Approximate values from a learned model for possibly hypothetical materials:

ML-r2SCAN+U run on Li3Fe3Te2O12 (Ia-3d) finished: bulk elastic modulus = 106 GPa